# Properties predicted by machine learning for known or invented materials (not calculations)

| Formula | Space group | Case | Functional | Remark | Result |
|---|---|---|---|---|---|
| melt-quenched amorphous La15.9Si14.1Al3.2Ta2.9O64 | - | - | ML-HSE06 hybrid DFT | a learned potential made the glass | predicted gap with tail states 5.6 eV |
| Ti6VBi (151) | No. 38 | - | ML-r2SCAN meta-GGA | - | surface energy 1.5 J/m² |
| Nd5Pd19B6 (10-10) | No. 191 | - | ML-r2SCAN meta-GGA | - | surface energy 1.5 J/m² |
| Er3Si5 in contact with 6H-SiC(000-1) | - | - | ML-r2SCAN meta-GGA | - | interface energy 1.4 J/m² |
| Sr4MgCl10 | R-3m | - | ML-HSE06 hybrid DFT | - | predicted band gap 6.5 eV |
| Ni2Se3 | No. 167 | - | ML-r2SCAN meta-GGA | - | shear modulus 40 GPa |
| melt-quenched amorphous SiB0.049C0.11N0.061 (2.233 g/cm3) | - | - | ML-r2SCAN+rVV10 | a learned potential made the glass | Young's modulus 119 GPa |
| bilayer Hf5P2Nb4 | - | - | ML-r2SCAN+rVV10 | this method failed a lab check | work of separation 0.41 J/m² |
| BeGeO3 | No. 62 | H at an interstitial site (H_i) | an ML model of the study of a defect (r2SCAN, against HSE06's band edges) | further charges may be stable | defect's formation energy in mid-gap, under the growth that favours it 0.7 eV |
| Mg on diamond(001) | - | - | ML-r2SCAN meta-GGA | - | interface energy 3.5 J/m² |
| In0.0625Al0.5Ga0.4375N/Al0.125Ga0.875N heterojunction, pseudomorphic on Al0.375Ga0.625N(10−10) | - | - | ML-HSE06 with spin–orbit coupling | this method failed a lab check | hole barrier from the first layer into the second -0.2 eV |
| Ag(001)/Li2O(111) interface | - | - | ML-r2SCAN+rVV10 with HSE06 band edges | - | electron barrier 4.8 eV |